| crystal | symmetry | theory | surface formation energy [J/m2] |
|---|---|---|---|
| Ag16ScIn15Se24Te8 (110) | P1, #1 | ML-r2SCAN | 0.33 |